NiAl3Ga (Cmcm, #63) | ML-r2SCAN meta-GGA | plasma frequency: 5.51 eV
Sc4Ag2InBa (R-3m, #166) | ML-r2SCAN meta-GGA | plasma frequency: 2.58 eV